Machine-learning estimates, not calculations

According to surrogate r2SCAN, interstitial Fe diffusion in GeO2 (P3121) (α-quartz, charge +1) has a diffusion barrier of 0.21 eV.